Estimated by a model fitted to DFT

Sc(0001) on MgWO4(010) (wolframite structure) by ML-predicted r2SCAN+rVV10 (remark: this method failed a lab check: a work of adhesion's change between two substrates) -> work of separation 2.79 J/m2
Pd₂Si(101̄1) (Fe2P type) covered by Zr(0001) by ML-predicted r2SCAN+rVV10 (remark: this method has passed no lab check, and failed one on pairs that react) -> work of separation 3.79 J/m2